Estimated by a model fitted to DFT

Task: estimate the ML-estimated r2SCAN+rVV10 result for Imm2 Cu2SnTe3(101) on P42/mnm MoO2(100).
Answer: work of separation 0.57 J/m²

Task: estimate the ML-estimated r2SCAN+rVV10 result for F-43m InP(100) on P63mc InN(10-10).
Answer: work of separation 1.61 J/m²

Q: What does ML-estimated r2SCAN+rVV10 give for VRh3 (111)/SnS2 (0001) (remark: this method failed a lab check: work of separation)?
A: The work of separation is 2.24 J/m².

Q: What does ML-estimated r2SCAN+rVV10 give for Nb (111)/Ni2In3 (01-11)?
A: The work of separation is 3.09 J/m².

Task: estimate the ML-estimated r2SCAN+rVV10 result for V-ended V3Si (001) (A15 structure) with an Os (0001) overlayer (remark: this method has passed no lab check, and failed one on pairs that react).
Answer: work of separation 5.12 J/m²

Q: What does ML-estimated r2SCAN+rVV10 give for Ta4N5 (001)/Sr4As2O (001) (remark: this method failed a lab check: work of separation)?
A: The work of separation is 1.55 J/m².

Q: What does ML-estimated r2SCAN+rVV10 give for cubic C (111)/Li3N (11-20)?
A: The work of separation is 2.68 J/m².

Q: What does ML-estimated r2SCAN+rVV10 give for P4/mmm MnPt(101) on Pm-3m PrMg(110)?
A: The work of separation is 2.74 J/m².

Task: estimate the ML-estimated r2SCAN+rVV10 result for GeO2 (0001) (quartz structure) with a Ca (001) overlayer (remark: this method failed a lab check: a work of adhesion's change between two substrates).
Answer: work of separation 2.41 J/m²

Q: What does ML-estimated r2SCAN+rVV10 give for Fm-3m PrH2(111) on Pm-3m PrCd(110)?
A: The work of separation is 1.33 J/m².

Q: What does ML-estimated r2SCAN+rVV10 give for F-43m BP(110) on P-3m1 HfS2(0001)?
A: The work of separation is 0.29 J/m².

Task: estimate the ML-estimated r2SCAN+rVV10 result for V (110)/CaZrO3 (100) (remark: this method failed a lab check: work of separation).
Answer: work of separation 2.56 J/m²

Q: What does ML-estimated r2SCAN+rVV10 give for Cmcm YGe(001) on P63/mmc Ti2GaN(0001)?
A: The work of separation is 2.92 J/m².

Q: What does ML-estimated r2SCAN+rVV10 give for NbB (010)/Mg (0001)?
A: The work of separation is 2.78 J/m².

Task: estimate the ML-estimated r2SCAN+rVV10 result for YB12 (100)/NiGe (001).
Answer: work of separation 2.54 J/m²

Q: What does ML-estimated r2SCAN+rVV10 give for BaAgP (10-10)/InAs (100)?
A: The work of separation is 1.13 J/m².

Task: estimate the ML-estimated r2SCAN+rVV10 result for Pm-3m LaMg(110) on P21/c Ca3WO6(001) (remark: this method failed a lab check: work of separation).
Answer: work of separation 1.36 J/m²

Q: What does ML-estimated r2SCAN+rVV10 give for ZrAl3 (001)/HoN (100) (remark: this method failed a lab check: work of separation)?
A: The work of separation is 1.73 J/m².

Task: estimate the ML-estimated r2SCAN+rVV10 result for SrHg (111)/Au (100).
Answer: work of separation 2.08 J/m²

Task: estimate the ML-estimated r2SCAN+rVV10 result for Cmc21 Sr2Nb2O7(010) on R-3m KSmS2(10-14).
Answer: work of separation 0.77 J/m²

Task: estimate the ML-estimated r2SCAN+rVV10 result for P6/mmm ThNi2(0001) on C2/m Ni3Sn4(001).
Answer: work of separation 3.4 J/m²

Task: estimate the ML-estimated r2SCAN+rVV10 result for hexagonal Co (10-11)/V2GaC (0001).
Answer: work of separation 5.28 J/m²

Task: estimate the ML-estimated r2SCAN+rVV10 result for MgTe2 (100)/tetragonal ZrO2 (001).
Answer: work of separation 0.68 J/m²

Q: What does ML-estimated r2SCAN+rVV10 give for Tc (0001)/V3S (110)?
A: The work of separation is 4.22 J/m².